Learned estimates of DFT results for known or invented materials.

Task: estimate the ML-r²SCAN result for tetragonal ordered Ca0.5Sr0.5CuF4 (I422).
Answer: predicted band gap 2.5 eV

Task: estimate the ML-r2SCAN+U+rVV10 result for rhombohedral CdMn3Ce2I8Br5 (R-3m).
Answer: formation energy -1.3 eV/atom

Q: What does ML-r2SCAN with HSE06's shift give for Hf0.53Y0.47O1.49N0.18 glass (remark: a learned potential made the glass; this method failed a lab check)?
A: The predicted Tauc gap is 4.2 eV.

Task: estimate the ML-HSE result for cubic Mn3Te4 (Fd-3m).
Answer: predicted band gap 0.0 eV

Q: What does ML-r²SCAN give for a (01-1) slab of triclinic neodymium niobate (NdNbO4) (P-1) (from the bulk band edges) (remark: 4f levels left out)?
A: The ionization energy is 7.2 eV.

Q: What does ML-r2SCAN+rVV10 give for the CdZnTe2(112) [zincblende (110)]/YB6(111) interface, fit 2 (remark: this method failed a lab check)?
A: The work of separation is 0.6 J/m².

Task: estimate the ML-HSE result for orthorhombic MnSr2S3 (Pnma).
Answer: predicted band gap 3.1 eV

Q: What does ML-r2SCAN+rVV10 give for Si0.73H0.27 glass (ρ = 1.872 g/cm³) (remark: a learned potential made the glass)?
A: The Young's modulus is 64 GPa.

Q: What does ML-r²SCAN give for tetragonal Ge2TeSe4 (I4/m)?
A: The mean lattice thermal conductivity with one isotope of each element at 300 K by the Boltzmann equation in r2SCAN is 2.4 W/(m K).

Q: What does ML-r²SCAN give for tetragonal ZnNi2Pd (P4/mmm)?
A: The plasma frequency is 5.7 eV.

Task: estimate the ML-r²SCAN result for Mo3Sb on top of a-Al2O3 (remark: a learned potential made the glass; this method failed a lab check).
Answer: effective work function 4.3 eV

Task: estimate the ML-r²SCAN result for TiGaRu2Al2 (P3m1).
Answer: formation energy -0.6 eV/atom

Q: What does ML-r²SCAN give for a single titanium impurity atom in tetragonal magnesium (Mg) (I4/mmm)?
A: The heat of solution from its element is 0.7 eV.

Task: estimate the ML-r²SCAN result for the (11-20) hexagonal FeBe4TaHf3Ge5 surface (P-6m2).
Answer: surface energy 1.8 J/m2

Q: What does ML-r2SCAN+rVV10 give for amorphous Hf61Lu33Ti6 oxide (remark: a learned potential made the glass)?
A: The Young's modulus is 137 GPa.

Task: estimate the ML-r²SCAN result for beryllium in rhodium at 550 K.
Answer: free energy of segregation to grain boundaries -0.6 eV